About these data: all values are estimated by a machine-learned model of the named method and are neither calculated nor measured. Some random noise has been added.

The surrogate r2SCAN functional places the dopant segregation energy for an interface between amorphous Sc0.9Al0.1O1.5 and Si(001) containing Be at a site normally held by Si (remark: an idealized interface; a learned potential made the glass) at -0.8 eV.
Evaluating the segregation energy for the Se-on-Si substitution placed at the Ta (bcc)-on-Si(110) interface (remark: an idealized interface) with surrogate r2SCAN gives -2.1 eV.
Method: surrogate r2SCAN; property: segregation energy (best interface site versus semiconductor bulk, negative values favour pile-up); structure: substitutional N located at the Si(110)/VSi2 boundary (remark: an idealized interface); value: -2.7 eV.
In surrogate r2SCAN, the interfacial segregation energy associated with the Fe_i defect sitting between the Ti2Pd3 film and the Si(001) surface (remark: an idealized interface) is about -2.2 eV.
Estimated segregation energy (best interface site versus semiconductor bulk, negative values favour pile-up) for one Hf atom in an interstitial position in the interfacial region of Mo3Ge/Ge(111) (remark: an idealized interface) (surrogate r2SCAN): -2.4 eV.
According to surrogate r2SCAN, the best-site segregation energy for one Ag atom in an interstitial position at the interface of amorphous ScTaO4 on Si(001) (remark: an idealized interface; a learned potential made the glass) equals -1.7 eV.
Density functional theory with surrogate r2SCAN puts the segregation energy (energy change on moving the dopant from inside the semiconductor to its most stable interface site) for one Al atom in place of a host Si atom at the Si(001) face beneath a layer of TaSn2 (remark: an idealized interface) at -1.20 eV.
The surrogate r2SCAN result for the segregation energy (final minus initial energy as the dopant leaves the semiconductor interior for the best interface site) of one S atom in an interstitial position in the interfacial region of NbN (rock salt)/Si(001) (remark: an idealized interface) is -2.4 eV.
The surrogate r2SCAN number for the minimum segregation energy (interface minus semiconductor interior, at the most favourable site) of an extra Cl atom between lattice sites at the interface of Si(001) with an overlayer of amorphous Sc0.9Hf0.1O1.55 (remark: an idealized interface; a learned potential made the glass) is -6.5 eV.
